# Estimates from a network trained on simulations (not calculations)

Co at the Li position (Co_{Li}) in IrTiLiSi (space group F-43m) was studied in ML-r²SCAN with HSE06 band edges (remark: further charges may be stable), where its charge-state transition level (0/−1) referenced to the VBM equals 1.3 eV.
GaCd7SrP21 (space group P1) was studied in ML-r2SCAN (remark: without LO-TO splitting), where its maximum zone-center phonon frequency (no LO-TO splitting) equals 469 1/cm.